These calculated values have been blurred a little, so none is exact

We ran approximate r2SCAN on N atom at an interstitial site in fcc Pt and found that its migration barrier (in all three dimensions) is 1.36 eV.

We ran approximate HSE06 on Cl in interstitial configuration with charge +1 in cubic BN and found that its migration enthalpy (in all three dimensions) is 2.82 eV.

When the +1 state of Pd atom at an interstitial site in SiC [F-43m] (3C, unpaired electrons: 1) is calculated with approximate r2SCAN, the migration barrier (in all three dimensions) is 1.06 eV.

When Pd in interstitial configuration with charge +2 in hafnon, HfSiO4 is calculated with approximate r2SCAN, the diffusion barrier (along [0 0 1]) is 0.7 eV.

We ran approximate HSE06 on the +3 state of interstitially diffusing In in SnO2 (rutile) and found that its energy barrier for diffusion (excluding formation) (along [0 0 1]) is 0.2 eV.

We ran approximate r2SCAN on the interstitial S atom, q = 0 in zinc-blende ZnSe and found that its kinetic barrier to long-range diffusion (in all three dimensions) is 0.25 eV.

We ran approximate r2SCAN on tin migration by the interstitial mechanism in C [Fd-3m] (diamond-cubic, charge +2) (remark: r2SCAN's barrier changed by -0.55 eV from the smaller supercell to the larger, so it may not be converged in the cell's size; In r2SCAN a form with the displaced host atom further from the guest, or the host further rearranged, lies up to 0.5 eV below the lowest compact form) and found that its migration enthalpy (in all three dimensions) is 5.03 eV.

When interstitial Mn diffusion in HfO2 [P21/c] (monoclinic, charge +3, unpaired electrons: 4) is calculated with approximate HSE06, the diffusion barrier (within the (1 0 0) plane) is 2.36 eV.

We ran approximate HSE06 on the +1 state of mobile interstitial Ag in GeO2 [P3121] (α-quartz) and found that its migration barrier (along [0 0 1]) is 0.35 eV.

We ran approximate HSE06 on Mn in interstitial configuration in charge state +1 in silicon (unpaired electrons: 4) and found that its migration barrier (in all three dimensions) is 0.52 eV.

We ran approximate r2SCAN on Ru_i in the +2 charge state in GaAs [F-43m] (zinc-blende) (remark: At the highest saddle the closed shell isn't the lowest electronic state; If the spin changes on the way, to 2 unpaired electrons, the barrier in r2SCAN in the smaller cell could be as low as 1.29 eV; If the spin changes on the way, to 4 unpaired electrons, the barrier in r2SCAN in the smaller cell could be as low as 1.36 eV) and found that its diffusion barrier (in all three dimensions) is 1.86 eV.

When the As interstitial carrying total charge +5 in Al2O3 (corundum) is calculated with approximate r2SCAN (remark: r2SCAN's barrier changed by +0.56 eV from the smaller supercell to the larger, so it may not be converged in the cell's size), the migration barrier (in all three dimensions) is 4.12 eV.

We ran approximate r2SCAN on vacancy-mediated Si_Ni (V_Ni partner) in fcc Ni and found that its migration enthalpy (in all three dimensions) is 1 eV.

We ran approximate HSE06 on C hopping via vacancies in Ge [Fd-3m] (diamond-cubic, on Ge's site, paired with a vacancy of Ge, charge 0) (remark: The final single points moved r2SCAN's barrier by -0.16 eV, so it depends on the k-points, or on which electronic state a run finds; At the lowest form or the saddle a carrier is only weakly bound, and spreads over much of the supercell) and found that its long-range migration barrier (in all three dimensions) is 2.88 eV.

When Ga on the Nb site paired with a Nb vacancy in Nb (bcc) is calculated with approximate r2SCAN, the migration barrier (in all three dimensions) is 0.52 eV.

We ran approximate r2SCAN on interstitial Ru diffusion in Y2O3 [Ia-3] (bixbyite, charge +1, unpaired electrons: 1) (remark: If the spin changes on the way, to 3 unpaired electrons, the barrier in r2SCAN could be as low as 2.10 eV; If the spin changes on the way, to 3 unpaired electrons, the barrier in HSE06 could be as low as 2.14 eV) and found that its activation energy for migration (in all three dimensions) is 2.22 eV.

When Li_i, q = +1 in WSe2 (bulk 2H) is calculated with approximate r2SCAN, the migration barrier (within the (0 0 1) plane) is 0.43 eV.

When In_Y bound to a nearest-neighbour Y vacancy in the -3 charge state in YOF [R-3m] (rhombohedral) is calculated with approximate HSE06, the migration barrier (within the (0 0 1) plane) is 2.6 eV.

When H in interstitial configuration carrying total charge +1 in In2O3 (bixbyite) is calculated with approximate r2SCAN, the migration energy (in all three dimensions) is 1.01 eV.

When Ge on Zr moving with a neighbouring V_Zr with charge -4 in monoclinic ZrO2 is calculated with approximate HSE06, the migration energy (along [0 0 1]) is 2.73 eV.

We ran approximate r2SCAN on interstitial platinum diffusion in MoS2 [P63/mmc] (bulk 2H, charge 0) (remark: r2SCAN's barrier changed by -0.10 eV from the smaller supercell to the larger, so it may not be converged in the cell's size) and found that its kinetic barrier to long-range diffusion (within the (0 0 1) plane) is 1.13 eV.

When interstitial He diffusion in GaP [F-43m] (zinc-blende, charge 0) is calculated with approximate HSE06, the migration barrier (in all three dimensions) is 0.24 eV.

When interstitially diffusing Al, q = +3 in β-Si3N4 is calculated with approximate r2SCAN, the hopping barrier for long-range diffusion (along [0 0 1]) is 0.63 eV.

When vacancy-assisted C on O sites (with V_O) carrying total charge 0 in rhombohedral LiTaO3 is calculated with approximate HSE06 (remark: The lowest form's or the saddle's largest moves, in the smaller cell and then in HSE06, add up to over 0.8 Å, so HSE06's value is less sure), the migration enthalpy (within the (0 0 1) plane) is 2.01 eV.

We ran approximate HSE06 on migration of interstitial Fe in WS2 [P63/mmc] (bulk 2H, charge 0, unpaired electrons: 2) and found that its kinetic barrier to long-range diffusion (within the (0 0 1) plane) is 0.55 eV.

We ran approximate r2SCAN on interstitial S diffusion in Y3Al5O12 [Ia-3d] (garnet, charge +2) and found that its migration barrier (in all three dimensions) is 1.71 eV.

When interstitial hafnium diffusion in SiO2 [P3221] (α-quartz, charge +2) is calculated with approximate HSE06 (remark: The lowest form's or the saddle's largest moves, in the smaller cell and then in HSE06, add up to over 0.8 Å, so HSE06's value is less sure; At the highest saddle the closed shell isn't the lowest electronic state), the rate-limiting migration barrier (along [0 0 1]) is 1.21 eV.

We ran approximate r2SCAN on the 0 state of mobile interstitial Zn in litharge-type SnO and found that its kinetic barrier to long-range diffusion (within the (0 0 1) plane) is 0.09 eV.

When substitutional Cr on the Rh sublattice diffusing with a Rh vacancy in fcc Rh is calculated with approximate r2SCAN, the activation energy for migration (in all three dimensions) is 1.26 eV.

We ran approximate r2SCAN on mobile interstitial Cl with charge +1 in rutile TiO2 and found that its energy barrier for diffusion (excluding formation) (along [0 0 1]) is 1.11 eV.

We ran approximate HSE06 on diffusing Ta interstitials in charge state +2 in AlAs (zinc-blende, unpaired electrons: 3) (remark: If the spin changes on the way, to 1 unpaired electrons, the barrier in r2SCAN could be as low as 2.27 eV; If the spin changes on the way, to 1 unpaired electrons, the barrier in HSE06 could be as low as 2.34 eV) and found that its rate-limiting migration barrier (in all three dimensions) is 3 eV.

When Pt interstitial in charge state +2 in MgO (rock-salt) is calculated with approximate r2SCAN, the migration barrier (in all three dimensions) is 1.06 eV.